A fitted model's guesses for known or invented materials.

ML-r2SCAN gives a-ZrO2 with a crystalline HfTaN2 metal gate, with 2 interfacial O atoms per nm² (remark: a learned potential made the glass; this method failed a lab check) an effective work function (EWF) of 3.70 eV.
ML-r2SCAN gives a-ZrO2 with a crystalline Hf3MoC4 metal gate (remark: a learned potential made the glass; this method failed a lab check) an effective work function (EWF) of 4.01 eV.
ML-r2SCAN gives a-HfSiO4 with a Ga3V metal gate (remark: a learned potential made the glass; this method failed a lab check) an effective work function (EWF) of 4.28 eV.
ML-r2SCAN gives a-Al2O3 with a Ti3Si metal gate (remark: a learned potential made the glass; this method failed a lab check) an effective work function (EWF) of 3.75 eV.
ML-r2SCAN predicts that a-HfO2 with a LuMo metal gate (remark: a learned potential made the glass; this method failed a lab check) has an effective work function (EWF) of 3.34 eV.
ML-r2SCAN gives a-ZrO2 with a Ti metal gate, with 4.5 interfacial O atoms per nm² (remark: a learned potential made the glass; this method failed a lab check) an effective work function (EWF) of 3.61 eV.
ML-r2SCAN gives a-ZrO2 with a MoTa metal gate, with 4.5 interfacial O atoms per nm² (remark: a learned potential made the glass; this method failed a lab check) an effective work function (EWF) of 4.05 eV.
ML-r2SCAN predicts that Lu3Ti on amorphous ZrO2 (remark: a learned potential made the glass; this method failed a lab check) has an effective work function (EWF) of 3.59 eV.
ML-r2SCAN gives a-HfO2 with a BaSi3 metal gate, with 2 interfacial O atoms per nm² (remark: a learned potential made the glass; this method failed a lab check) an effective work function (EWF) of 3.53 eV.
ML-r2SCAN gives a-HfO2 with a crystalline MoSc metal gate (remark: a learned potential made the glass; this method failed a lab check) an effective work function (EWF) of 3.46 eV.
ML-r2SCAN gives GaMg on amorphous HfO2 (remark: a learned potential made the glass; this method failed a lab check) an effective work function (EWF) of 3.33 eV.
ML-r2SCAN gives a-HfO2 with a crystalline IrMo metal gate (remark: a learned potential made the glass; this method failed a lab check) an effective work function (EWF) of 4.43 eV.
ML-r2SCAN gives a-Al2O3 with a Cr3Cd metal gate (remark: a learned potential made the glass; this method failed a lab check) an effective work function (EWF) of 3.97 eV.
ML-r2SCAN gives a-Al2O3 with a crystalline MoNb metal gate (remark: a learned potential made the glass; this method failed a lab check) an effective work function (EWF) of 4.11 eV.
ML-r2SCAN predicts that GaPt on amorphous HfO2 (remark: a learned potential made the glass; this method failed a lab check) has an effective work function (EWF) of 4.17 eV.
ML-r2SCAN predicts that a-Al2O3 with a largely disordered CrMg metal gate (remark: a learned potential made the glass; this method failed a lab check) has an effective work function (EWF) of 3.34 eV.
ML-r2SCAN predicts that a-Al2O3 with a crystalline ScNbN2 metal gate (remark: a learned potential made the glass; this method failed a lab check) has an effective work function (EWF) of 3.34 eV.
ML-r2SCAN gives a-HfO2 with a Co3Ag metal gate, with 7 interfacial O atoms per nm² (remark: a learned potential made the glass; this method failed a lab check) an effective work function (EWF) of 5.23 eV.
ML-r2SCAN gives a-HfO2 with a crystalline TaTiN2 metal gate (remark: a learned potential made the glass; this method failed a lab check) an effective work function (EWF) of 3.72 eV.
ML-r2SCAN predicts that a-Al2O3 with a W3Sn metal gate, with 7 interfacial O atoms per nm² (remark: a learned potential made the glass; this method failed a lab check) has an effective work function (EWF) of 5.00 eV.
ML-r2SCAN gives a-HfO2 with a largely disordered AlV metal gate (remark: a learned potential made the glass; this method failed a lab check) an effective work function (EWF) of 3.66 eV.
ML-r2SCAN predicts that a-HfSiO4 with a crystalline TiZrC2 metal gate, with 2 interfacial O atoms per nm² (remark: a learned potential made the glass; this method failed a lab check) has an effective work function (EWF) of 3.79 eV.
ML-r2SCAN gives a-Al2O3 with a Ti3Sb metal gate (remark: a learned potential made the glass; this method failed a lab check) an effective work function (EWF) of 3.76 eV.
ML-r2SCAN predicts that a-Al2O3 with a Ni3W metal gate (remark: a learned potential made the glass; this method failed a lab check) has an effective work function (EWF) of 4.34 eV.